Machine-learning estimates, not calculations

With ML-predicted r²SCAN+rVV10, we obtain for Pm-3m LuPd (110) grown on Cmce Ga (100) a work of separation of 2.26 J/m².
With ML-predicted r²SCAN+rVV10, we obtain for Fm-3m Ni (100) grown on I4/mcm BaTe2 (112) (remark: this method failed a lab check: work of separation) a work of separation of 1.78 J/m².
Calculations on I-42d AgAlTe2 (103) grown on P21/c Ba2Bi2O5 (011) with ML-predicted r²SCAN+rVV10 yield a work of separation of 0.57 J/m².
Calculations on Pm-3n Nb3Au (110) grown on R-3m RbTbSe2 (0001) with ML-predicted r²SCAN+rVV10 (remark: this method failed a lab check: work of separation) yield a work of separation of 0.6 J/m².
Calculations on Ni(001) on O-ended PdCoO2(0001) (delafossite structure) with ML-predicted r²SCAN+rVV10 (remark: this method has passed no lab check, and failed one on pairs that react) yield a work of separation of 4.23 J/m².
Calculations on Pm-3m NdHg (110) grown on Pm-3m VTc (111) with ML-predicted r²SCAN+rVV10 yield a work of separation of 3.15 J/m².
With ML-predicted r²SCAN+rVV10, we obtain for Fm-3m Ca (100) grown on P41212 SiO2 (001) (remark: this method failed a lab check: work of separation) a work of separation of 2.97 J/m².
With ML-predicted r²SCAN+rVV10, we obtain for Pnma BiCuS2 (001) grown on I41/amd BaCu2O2 (001) a work of separation of 0.86 J/m².
With ML-predicted r²SCAN+rVV10, we obtain for P63/mmc BN (0001) grown on R-3m Bi4Te3 (10-14) a work of separation of 0.22 J/m².
Calculations on V(110) on GeO2(101) (rutile structure) with ML-predicted r²SCAN+rVV10 (remark: this method failed a lab check: a work of adhesion's change between two substrates) yield a work of separation of 5.23 J/m².
With ML-predicted r²SCAN+rVV10, we obtain for P6/mmm LaZn5 (11-21) grown on Pm-3m TiRu (100) a work of separation of 3.86 J/m².
Calculations on Pnnm CuSe2 (101) grown on F-43m TiPtSn (110) with ML-predicted r²SCAN+rVV10 (remark: this method failed a lab check: work of separation) yield a work of separation of 2.1 J/m².